Approximate values from a learned model for possibly hypothetical materials (not calculations):

Crystal & Space group & Functional & Conduction-band effective mass [m_e] \\
\hline
BiK₃O₃ & P2₁3, no. 198 & ML-r2SCAN & 2.66 \\
CsBi(SeO4)2 & R-3 & ML-r2SCAN & 0.72 \\
GaLi₃P₂ & Ibam, no. 72 & ML-r2SCAN & 0.41 \\
SrBe2Se3 & Immm & ML-r2SCAN & 0.43 \\
Hg₂Sn₃Ag₃In₃Mg₄Se₁₈ & P3̄c1, no. 165 & ML-r2SCAN & 0.122 \\
Mn₂PdF₆ & P4₂/mnm, no. 136 & ML-r²SCAN+U & 6.1 \\
C8H10N4Sb2 & Pmc21 & ML-r²SCAN+rVV10 & 1.59 \\
CuMoW2O8 & C2/c & ML-r²SCAN+U & 2.69 \\